A fitted model's guesses for known or invented materials.

ML-r2SCAN gives Mn3GeS6 [R3] a longitudinal sound speed of 5.54 km/s. ML-r2SCAN gives orthorhombic Mg$_3$BaS$_4$ [#65] a hole mass (along c) of 0.77 m_e. ML-HSE06 gives the (0001) surface of BaZn2N2 [P-3m1] (from the bulk band edges) an electron affinity of 2.21 eV. ML-r2SCAN gives cubic Ni$_{16}$Hf$_6$Si$_7$ [#225] a Debye temperature of the mean phonon frequency of 428 K. ML-r2SCAN predicts that tetragonal CaMg$_{15}$O$_{16}$ [#123] (calculated at 300 K) has a frequency below which heat is carried (50%) of 104 cm-1. ML-r2SCAN predicts that cubic Ag$_6$Cu$_5$Ti [#225] has an interband ε2 (5 eV) of 4.32. ML-r2SCAN predicts that YPt4SiAl2 [R-3m] has a states at the Fermi level of 0.287 per eV per atom. ML-r2SCAN predicts that triclinic Li$_4$Rb$_2$Cs$_2$SiGeO$_8$ [#2] (calculated at 300 K) has an isochoric heat capacity of 2.10 MJ/(m³ K).